Calculated results with some random noise added

wurtzite GaN (space group P63mc), substitutional Li on the Ga sublattice beside Fe in place of one Ga atom / approximate HSE06 / position of the +1/0 level above the VBM 0.08 eV
cubic Y2O3 (space group Ia-3), nearest-neighbor pair of Ge replacing an Y atom and F in place of one O atom / approximate HSE06 / (0/-1) level measured from the valence band maximum 4.59 eV
monoclinic HfO2 (space group P21/c), nearest-neighbor pair of a Li interstitial and Lu on the Hf site / approximate HSE06 (remark: some electrons of Lu_Hf–Li_i(-1) may be the host's own; some electrons of Lu_Hf–Li_i(-2) may be the host's own) / ε(-1/-2) referenced to the valence band edge 5.61 eV
4H-SiC, As atom occupying a Si site next to N on the C site / approximate HSE06 / transition level above valence band (+1/0) 1.9 eV
α-Al2O3, Si atom occupying an Al site beside C in place of one O atom / approximate HSE06 / E(+3/+2) − E_VBM 2.07 eV
diamond, complex of an O_C substitution and Sn at a C site / approximate HSE06 / ε(+2/+1) above the valence band maximum -0.05 eV
Hf0.5Zr0.5O2 in hafnia's polar orthorhombic form, with Hf and Zr in alternate (001) planes, Sc substituting for Hf / approximate HSE06 / 0/-1 level relative to the VBM 0.5 eV
silicon, Au_Si-Ga_Si complex / approximate HSE06 / energy of the +1/0 transition above the valence band top -0.16 eV
monoclinic ZrO2, nearest-neighbor pair of a F_i interstitial and Y at a Zr site / approximate HSE06 (remark: Y_Zr–F_i(0) can rearrange into a lower defect; the host may rearrange around Y_Zr–F_i(0); Y_Zr–F_i can rearrange into a lower defect) / 0/-2 level relative to the VBM 1.85 eV
alpha-quartz SiO2 (space group P3221), S substituting for O / approximate HSE06 / +1/0 charge-state transition energy above the VBM 1.33 eV
wurtzite AlN, nearest-neighbour pair of a single Si atom replacing Al and the Ge-on-Al substitution / approximate HSE06 / +2/0 charge-state transition energy above the VBM 4.5 eV